Estimates for ideal, clean interfaces

1. Ta4AlC3(0001) [P63/mmc]/MgPdF6(01-12) [R-3] junction: ML-r2SCAN+rVV10 (remark: this method failed a lab check: work of separation) interfacial work of separation 5.03 J/m^2
2. LaFeO3(100) [Pnma]/Sr3V2O8(01-12) [R-3m] junction: ML-r2SCAN+rVV10 interfacial work of separation 1.46 J/m^2
3. P63/mmc ZrNi3(10-11) on P-62m SrP(10-10): ML-r2SCAN+rVV10 (remark: this method failed a lab check: work of separation) interfacial work of separation 2.71 J/m^2
4. TiTc(110) [Pm-3m]/HfO2(010) [Pbca] junction: ML-r2SCAN+rVV10 (remark: this method failed a lab check: work of separation) interfacial work of separation 2.69 J/m^2